These calculated values have been blurred a little, so none is exact

approximate HSE run on zincblende SiGe (F-43m), P_{Ge}-V_{Si} associate, atomically ordered alloy finished: transition level above valence band (-1/-2) = 0.91 eV
approximate HSE run on orthorhombic HfO2 (Pca2_1), C_{O}-Ta_{Hf} associate (remark: C_O–Ta_Hf(+7) may not be converged; the host may rearrange around C_O–Ta_Hf(+5)) finished: transition level above valence band (+7/+5) = 1.68 eV